Surrogate-model predictions for known or invented materials (not simulated directly).

formula	space group	theory	result
Sr2FeO3H	P4/nmm	ML-r2SCAN+U and HSE06	band center of the strongest IR absorption 499 1/cm
ordered Mo0.25W0.75Se2	P-43m	ML-r2SCAN+rVV10	E_coh with spin-orbit coupling 4.87 eV/atom